Estimated by a model fitted to DFT

| compound | symmetry | system | method | result |
|---|---|---|---|---|
| wurtzite ZnO | - | C substituting for O in the first coordination shell of one Si atom in place of a host Zn atom | surrogate HSE06 | association energy for C_O(-1) + Si_Zn(+2) → C_O–Si_Zn(+1) 1.72 eV |
| crystalline InGaZnO4, with Ga and Zn ordered in rows | - | Sn occupying one Ga site immediately neighbouring the Be-on-Zn substitution | ML-HSE06 | fixed-charge binding energy (q = +1) 0.11 eV |
| monoclinic ZrO2 | P21/c | I on O's site next to Si on O's site | ML-predicted HSE06 | charge-conserving binding energy for I_O(+1) + Si_O(-2) → I_O–Si_O(-1) 0.99 eV |
| anatase (TiO2) | - | nearest-neighbour configuration of a single Mg atom replacing Ti and Sn at a site normally held by Ti | surrogate HSE06 | Fermi-level-dependent binding energy at mid-gap 0.01 eV |
| bixbyite Y2O3 | - | Cd at a site normally held by Y paired with one F atom in an interstitial position at nearest-neighbour distance | ML-predicted HSE06 | pair binding energy (Cd_Y(-1) + F_i(-1) → Cd_Y–F_i(-2)) -0.08 eV |
| zinc-blende CdTe | - | W substituting for Cd next to a Co_i interstitial | estimated HSE06 | binding energy with pair and constituents neutral 0.29 eV |
| 4H-SiC | P63mc | nearest-neighbor pair of Se in place of one Si atom and an Al atom occupying a Si site | estimated HSE06 | association energy for Al_Si(-1) + Se_Si(+1) → Al_Si–Se_Si(0) 0.56 eV |
| rutile GeO2 | - | O monovacancy directly beside an extra C atom between lattice sites | ML-HSE06 | pair binding energy (v_O(+1) + C_i(+1) → v_O–C_i(+2)) 1.87 eV |
| hafnon, HfSiO4 | - | complex of a Mn_Hf substitution and Ti substituting for Hf | ML-HSE06 | association energy for Mn_Hf(+1) + Ti_Hf(0) → Mn_Hf–Ti_Hf(+1) -0.02 eV |
| zinc-blende GaAs | - | Se on As's site next to interstitial F | ML-HSE06 | energy gain upon Se_As(+1) + F_i(-1) → Se_As–F_i(0) 0.46 eV |
| wurtzite GaN | - | Re substituting for Ga and a single Na interstitial on neighbouring sites | ML-predicted HSE06 | binding energy for E_F pinned at the valence band's top -1.41 eV |
| α-quartz SiO2 | - | barium replacing a silicon atom next to sulfur replacing an oxygen atom | ML-HSE06 | energy lowering upon pairing, Ba_Si(-1) + S_O(0) → Ba_Si–S_O(-1) 2.37 eV |